Source of all values: a machine-learned model estimating the named method's output, not calculations or measurements. Some random noise has been added.

We consider an interstitial Hf atom with Ga on the Si sublattice as its nearest neighbour in SiGe (F-43m), for which the estimated HSE06 pair binding energy (energy of the isolated neutral defects minus that of the neutral pair) is about 1.4 eV.
In estimated HSE06, the neutral-pair binding energy associated with the nearest-neighbour configuration of vanadium at a site normally held by Si and Re at a site normally held by Ge in SiGe is 2.2 eV.
Turning to the Nb_Ge substitutional defect in the first coordination shell of one Ru atom in an interstitial position in SiGe, ordered as zinc blende (the real alloy is random) (remark: all defects neutral), the estimated HSE06 pair binding energy amounts to 1.59 eV.
According to estimated HSE06, the total binding energy (energy released on assembling the neutral cluster from isolated neutral defects) for a dopant-vacancy complex of composition B3NV in germanium equals 1.9 eV.
The entry for one Zr atom in place of a host Si atom directly beside La on the Ge sublattice in SiGe (F-43m) records the estimated HSE06 binding energy (drop in energy from two distant neutral defects to one neutral pair) as about 2.79 eV.
Our estimated HSE06 estimate of the neutral-state binding energy for a pair of adjacent defects in silicon comprising Cd on the Si sublattice and one Mn atom in an interstitial position is 2.2 eV.
Q: What is the estimated HSE06 interstitial detachment energy (cost of moving the added interstitial far from the cluster, all species neutral) for silicon containing Nb at an interstitial site attached to a cluster of four C substituted next to a vacancy? A: 3.76 eV.
According to estimated HSE06, the binding energy (energy released when two neutral defects form a neutral pair) for silicon containing substitutional Te and Al occupying one Si site as nearest neighbours equals 2.16 eV.
In the case of a single Zr atom replacing Ge adjacent to As substituting for Si in SiGe (F-43m), the association energy (energy released on pairing, with all species neutral) from estimated HSE06 is about 0.98 eV.
Here the interstitial trapping energy (energy before capture minus energy after, neutral charge states throughout) for a dopant-vacancy complex of composition Se4V in silicon after capturing an interstitial Pt atom is given by estimated HSE06 as 1.0 eV.
For the interstitial-to-cluster binding energy of an extra vanadium atom between lattice sites added to a cluster of four Sb substituted next to a vacancy in silicon (remark: all defects neutral), estimated HSE06 yields about 1.49 eV.
When interstitial H and Br substituting for Ge side by side in germanium is treated with estimated HSE06, the binding energy (energy released when two neutral defects form a neutral pair) is 1.9 eV.
Applied to a monovacancy with two As substituted in its first shell in Ge (Fd-3m) after capturing an extra Au atom between lattice sites, estimated HSE06 gives the interstitial binding energy (relative to the existing neutral cluster and a distant neutral interstitial, positive if bound) as 3.89 eV.
We consider germanium containing Ta occupying one Ge site and a single Au interstitial as nearest neighbours, for which the estimated HSE06 pair binding energy (neutral charge states, negative if unbound) is 2.6 eV.
